Values estimated by a neural network for materials that may not exist (not simulated directly).

Calculations on magnesium scandium sulfide (MgSc<sub>4</sub>S<sub>7</sub>) [Cm] with ML-DFT-r2SCAN yield a static relative permittivity of 26.4.
With ML-DFT-r2SCAN, we obtain for CaSi<sub>4</sub>O<sub>9</sub> [Cmcm] a static relative permittivity of 6.9.
Calculations on sodium hexafluoroplumbate [P4<sub>2</sub>/mnm] with ML-r²SCAN0 yield a static relative permittivity of 4.72.
With ML-r²SCAN+U, we obtain for barium cobalt oxide (BaCo<sub>2</sub>O<sub>4</sub>) [Pnma] a static relative permittivity of 12.6.
With ML-r²SCAN and r²SCAN+rVV10, we obtain for cesium telluride (Cs<sub>2</sub>Te<sub>2</sub>) [Pbam] a static relative permittivity of 8.4.
With ML-r²SCAN and HSE06, we obtain for AgTe<sub>3</sub>Pt<sub>3</sub>F<sub>21</sub> [R32] a static relative permittivity of 6.9.
Calculations on Bi<sub>2</sub>O<sub>9</sub>S<sub>2</sub> [P-1] with ML-DFT-r2SCAN yield a static relative permittivity of 23.3.
With ML-DFT-HSE06, we obtain for CaCdO2 [Pna21] a static relative permittivity of 8.1.
Calculations on K3NaGa5Ag2BO12 [P42/mcm] with ML-r²SCAN and PBEsol+U yield a static relative permittivity of 8.6.
With ML-DFT-HSE06, we obtain for BiAsSe<sub>4</sub> [I-4] a static relative permittivity of 21.8.
Calculations on potassium cobalt trifluoride [Pm-3m] with ML-r²SCAN+U and HSE06 yield a static relative permittivity of 7.1.
With ML-r²SCAN and r²SCAN+rVV10, we obtain for indium bismuth selenide (InBiSe<sub>3</sub>) [Pnma] a static relative permittivity of 29.8.
Calculations on tantalum vanadium nickel oxide (Ta<sub>4</sub>V<sub>2</sub>Ni<sub>3</sub>O<sub>18</sub>) [Pbcn] with ML-r²SCAN+U, with HSE06's ε∞ yield a static relative permittivity of 22.9.
Calculations on C<sub>8</sub>H<sub>4</sub>O<sub>4</sub>Pt [C2] with ML-r²SCAN and r²SCAN+rVV10 yield a static relative permittivity of 4.20.
With ML-r²SCAN and HSE06, we obtain for potassium iron sulfide (KFe<sub>2</sub>S<sub>3</sub>) [Cmcm] a static relative permittivity of 10.2.
With ML-r²SCAN+U and HSE06, we obtain for NiMgP<sub>2</sub>O<sub>7</sub> [P1] a static relative permittivity of 7.0.
Calculations on TlScLuY<sub>3</sub>S<sub>8</sub> [P2<sub>1</sub>/m] with ML-r²SCAN and r²SCAN+rVV10 yield a static relative permittivity of 18.3.
Calculations on K2ScCrO4 [P2/m] with ML-PBEsol+U yield a static relative permittivity of 13.2.
With ML-r²SCAN and r²SCAN+rVV10, we obtain for KGdCr4Te6 [Cmc21] a static relative permittivity of 15.6.
With ML-DFT-r2SCAN, we obtain for radium beryllium fluoride (RaBeF<sub>4</sub>) [P2<sub>1</sub>/c] a static relative permittivity of 8.1.
With ML-DFT-r2SCAN, we obtain for Ag<sub>4</sub>GaYSr<sub>4</sub>S<sub>9</sub> [R3m] a static relative permittivity of 14.0.
Calculations on BaInTaO5 [C2/c] with ML-PBEsol+U yield a static relative permittivity of 24.9.
With ML-r²SCAN+U and HSE06, we obtain for rubidium nickel oxide (Rb<sub>8</sub>Ni<sub>3</sub>O<sub>8</sub>) [C2/m] a static relative permittivity of 8.4.
Calculations on niobium vanadium oxide (NbV<sub>2</sub>O<sub>6</sub>) [Cc] with ML-r²SCAN+U yield a static relative permittivity of 26.4.
Calculations on Sr2Fe15SbO22 [Imm2] with ML-r²SCAN+U and HSE06 yield a static relative permittivity of 19.8.
Calculations on lutetium yttrium oxide (Lu<sub>15</sub>YO<sub>24</sub>) [C2] with ML-r²SCAN+U and HSE06 yield a static relative permittivity of 12.2.
With ML-DFT-r2SCAN, we obtain for FrCuZrS₃ [Cmcm] a static relative permittivity of 41.9.
Calculations on Bi2Si2O7 [C2/m] with ML-DFT-r2SCAN yield a static relative permittivity of 19.1.
With ML-DFT-r2SCAN, we obtain for barium scandium oxide (Ba<sub>4</sub>Sc<sub>6</sub>O<sub>13</sub>) [Iba2] a static relative permittivity of 22.4.
With ML-r²SCAN+rVV10, we obtain for Nd<sub>3</sub>AsTe<sub>3</sub> [R3c] a static relative permittivity of 25.9.
Calculations on gallium tin niobium oxide (GaSnNbO<sub>6</sub>) [I-4] with ML-DFT-r2SCAN yield a static relative permittivity of 29.1.
With ML-r²SCAN and r²SCAN+rVV10, we obtain for MgIn2S4 [P4122] a static relative permittivity of 11.3.